Estimates, from a fitted model

For each compound: ML-estimated bandgap [electronvolts]; ML-estimated Debye temperature [K]
Hg1.6Mg0.4ZnS3 is 1.8, 213
Sb1.96Cu0.04S3 is 1.6, 214
Sr3Si2Ge3As7 is 1.0, 270
Li3Bi0.93Sn0.07Se4 is 1.2, 198
InGa6Se10 is 2.4, 228
trigonal Rb3Sb2Cl9 (P-3m1, No. 164) is 2.8, 166
Na3TaS4 is 3.1, 215
Gd6TmSi6BO24 is 6.7, 488